A fitted model's guesses for known or invented materials (not calculations)

ML-HSE06, on the structure from r²SCAN+rVV10 gives Rb5SnP3 [P21/c] an electronic permittivity in HSE06 of 5.49.
ML-r²SCAN and r²SCAN+rVV10 gives CuNbO3(CO2) [P1] an electronic permittivity of 4.93.
ML-r2SCAN meta-GGA predicts that LiCrO2 (lithium chromium oxide) [P63/mmc] has an electronic permittivity of 4.58.
ML-r²SCANh predicts that LaPaO4 [Cmc21] has an electronic permittivity of 4.32.
ML-HSE06 hybrid DFT predicts that Mg5P2O2 [Ima2] has an electronic permittivity of 5.47.
ML-HSE06 hybrid DFT predicts that CaICl (calcium chloride iodide) [Pnma] has an electronic permittivity of 3.29.
ML-r²SCAN+U+rVV10 and HSE06 predicts that BiMgCrO5 [P21/c] has an electronic permittivity of 4.37.
ML-r2SCAN meta-GGA predicts that Be20PoS19 [I-4] has an electronic permittivity of 5.18.